Values estimated by a neural network for possibly hypothetical materials:

[ML-r²SCAN+rVV10] Ru(0001) on CaF2(111) (fluorite structure) (remark: this method failed a lab check): work of separation = 0.56 J/m²
[ML-HSE06 on a learned potential's paths] NaZn2(BTe3)F2 in C2, Na migration by the vacancy mechanism, charge: 1, path: the easiest: migration barrier = 0.58 eV
[ML-HSE06 + SOC] In0.25Ga0.75As–CdS heterointerface, (001) orientation, at the in-plane lattice constant of In0.875Al0.125As (remark: this method failed a lab check): electron barrier from the first layer into the second = 0.18 eV
[ML-r²SCAN] (30-2)-oriented ZnGa4Se7 surface in P21, monoclinic: surface energy = 0.42 J/m²
[ML-HSE06 + SOC] In0.875Al0.125As–In0.4375Ga0.5625As heterointerface, (001) orientation, at the in-plane lattice constant of Si0.75Ge0.25 (remark: this method failed a lab check): hole barrier from the first layer into the second = 0.08 eV
[ML-r²SCAN+U+rVV10] (10-12)-oriented TlCa2Cl6 surface in P-31m, trigonal: ionization potential = 7.05 eV
[ML-r²SCAN with HSE06's shift] amorphous La70Hf23Zr7 oxynitride with 51% N (remark: a learned potential made the glass; this method failed a lab check): estimated Tauc gap = 2.87 eV
[ML-r²SCAN+rVV10] (221)-oriented Co3In3Sn5 surface in P-42m, tetragonal: surface energy = 0.95 J/m²